These calculated values have been blurred a little, so none is exact.

For reference, the approximate DFT (r2SCAN) unrelaxed work of adhesion for crystalline Ta3Ni on amorphous ZrO2 (remark: a learned potential made the glass) is 3.40 J/m2.
Note that the approximate DFT (r2SCAN) formation energy of a vacancy for vacancy-mediated vanadium diffusion on the molybdenum sublattice in molybdenum (Im-3m, bcc) is about 3.07 eV.
The approximate r²SCAN+rVV10 with HSE06 band edges number for the conduction band discontinuity ΔE<sub>c</sub> (positive if higher in MoTe<sub>2</sub>) of 1L-molybdenum ditelluride/1L-zirconium nitride chloride is about 0.81 eV.
What does approximate hybrid DFT (HSE06) give for the binding energy (isolated defects minus complex) for neutral defects of the titanium–lanthanum complex (Ti<sub>Hf</sub>–La<sub>Hf</sub>) in zircon-type hafnium orthosilicate? 0.29 eV.
Approximate hybrid DFT (HSE06) metastable transition level (5+/4+) above E<sub>v</sub> for N on O's site next to Zn on Sn's site in rutile SnO2 (P42/mnm) (remark: N_O–Zn_Sn(+5) may not be converged): about 2.03 eV.
